Approximate values from a learned model for materials that may not exist (not simulated directly).

When Rb2LiAlN2 (space group Ibam) is calculated with ML-r²SCAN shifted to the HSE06 gap + SOC, the birefringence (λ = 589 nm) is 0.106.
When GeTiF₅ (space group C2/c, monoclinic) is calculated with ML-r²SCAN+U shifted to the HSE06 gap, the birefringence (λ = 589 nm) is 0.062.
We ran ML-r²SCAN+U shifted to the HSE06 gap on ZnAlAsO₄ (space group Imma, orthorhombic) and found that its birefringence (λ = 589 nm) is 0.095.
We ran ML-r²SCAN shifted to the HSE06 gap on AgNb(AsO4)2 (space group C2/m) and found that its birefringence (λ = 589 nm) is 0.073.
We ran ML-r²SCAN+U+rVV10 shifted to the HSE06 gap on Li₂CeMnCl₈ (space group P2/m, monoclinic) and found that its birefringence (λ = 589 nm) is 0.47.
When Ni₃Mo₂O₉ (space group Pnma, orthorhombic) is calculated with ML-r²SCAN shifted to the HSE06 gap, the birefringence (λ = 589 nm) is 0.040.
When CsNaGe₄O₉ (space group C2, monoclinic) is calculated with ML-r²SCAN shifted to the HSE06 gap, the birefringence (λ = 589 nm) is 0.0237.
When ZnBa₃O₄ (space group Cmmm, orthorhombic) is calculated with ML-r²SCAN shifted to the HSE06 gap, the birefringence (λ = 589 nm) is 0.039.